# ML estimates for materials that may not exist (not calculations)

SnGe3PdS7 (space group C2/m) by ML-HSE06 -> electronic permittivity 6.53
Au3AsS3 (space group R3c) by ML-r2SCAN -> electronic permittivity 8.4